ML-r2SCAN gives Ca3MgCdO5 (space group #1) an electron effective mass of 0.4 m_e. ML-HSE06 predicts that Na2In2P4Se7O7 (space group #71) has a static dielectric constant of 8. ML-r2SCAN predicts that Bi5LaO6 (space group C2/m) has a shear modulus of 18 GPa. ML-r2SCAN predicts that the PrRhH6 (01-12) surface (space group #166) (remark: 4f levels left out) has an ionization potential of 6.0 eV. ML-r2SCAN gives V/O site exchange in vanadium(IV) oxide (space group #164) (charge: 0) an energy to exchange two nearby atoms of 8.9 eV. ML-r2SCAN+rVV10 gives Cu2TiSe4 (space group #111) a bulk modulus of 28 GPa. ML-HSE06 predicts that ScSnBiO5 (space group #194) has a predicted band gap of 3.0 eV. ML-HSE06 + spin-orbit coupling gives the Al0.6875Ga0.3125As0.1875P0.8125–SiGe (3.125% Ge) heterointerface (substrate: GaP(001)) (remark: this method failed a lab check) an electron barrier from the first layer into the second of -0.2 eV. ML-r2SCAN predicts that the La2MgS3 (0001) surface (space group #164) has a surface energy of 0.7 J/m2. ML-r2SCAN predicts that Te/Rb site exchange in Rb2C14Te3 (space group #1) (charge: 0) has an energy to exchange two nearby atoms of 3.6 eV. ML-r2SCAN+rVV10 gives the Nb4O5(201)/MnPd(101) interface (remark: this method failed a lab check) a work of separation of 2.3 J/m². ML-r2SCAN predicts that the C3H12N12O3 (001) surface (space group #2) (from the bulk band edges) has an ionization potential of 6.6 eV. ML-r2SCAN predicts that LaNiCoSc (space group #51) has a shear modulus of 25 GPa. ML-r2SCAN predicts that Al/Nb site exchange in Sr4AlNbO8 (space group #65) (charge: 0) has an energy to exchange two nearby atoms of 0.4 eV. ML-r2SCAN gives the (20-1) surface of Mg2Eu(BO3)2 (space group C2/c) a surface energy of 0.7 J/m2. ML-r2SCAN predicts that the Sc3Te2Al4N3 (10-11) surface (space group #194) has a work function of 3.6 eV. ML-r2SCAN with HSE06 band edges gives TiRe on Si(111), with segregated Ga (remark: this method failed a lab check) an electron barrier of 0.4 eV. ML-r2SCAN predicts that barium pyroarsenate (space group #12) has a hole mass of 3 m_e. ML-r2SCAN predicts that Hf3Ba on a-Al2O3 (remark: a learned potential made the glass; this method failed a lab check) has an effective work function of 3.2 eV. ML-r2SCAN+rVV10 predicts that the WSe2(0001)/Ba2ZnO3(001) interface (remark: this method failed a lab check) has a work of separation of 0.4 J/m². ML-DD-RSH-CAM gives a Cl_S center in strontium monosulfide (space group #225) (remark: further charges may be stable) a transition level above valence band (+1/0) of 4.1 eV. ML-r2SCAN with HSE06 band edges predicts that a Sr_Sn center in TiSnF6 (space group #15) (in the growth that favours it most) (remark: further charges may be stable) has a formation energy with Fermi level in mid gap of 0.5 eV. ML-r2SCAN gives the GdPbCd2 (111) surface (space group #63) a surface energy of 0.7 J/m2. ML-r2SCAN+rVV10 gives monolayer WSSe (S side down) on Ni(111) a unrelaxed work of separation of 1.3 J/m². ML-r2SCAN+rVV10 with HSE06 band edges predicts that AgCuS(110) with a rhombohedral Al2O3(01-12) overlayer, fit 2 has a valence offset (film less substrate) of -3.5 eV. ML-r2SCAN and r2SCAN+rVV10 gives AlSbTe3 (space group #160) a static dielectric constant of 50. ML-r2SCAN+rVV10 with HSE06 band edges gives NiSi(001)/Cu2ZnGeS4(001) (remark: this method failed a lab check) an electron barrier of 0.5 eV. ML-r2SCAN gives Lu5W2N5 (space group #139) a formation energy of -1.5 eV/atom. ML-r2SCAN with HSE06 band edges predicts that a V_Ba center in Ba2Sr2SiSb4 (space group #8) (in the growth that favours it most) (remark: further charges may be stable) has a formation energy with Fermi level in mid gap of 1.6 eV. ML-PBEsol gives Ti4HfMg4 (space group #87) a bulk modulus of 69 GPa. ML-r2SCAN gives the Au3CoMn2 (221) surface (space group #123) a work function of 4.5 eV. ML-PBEsol gives Sc5CSb3 (space group #193) a resistivity at 300 K of 113 μΩ cm.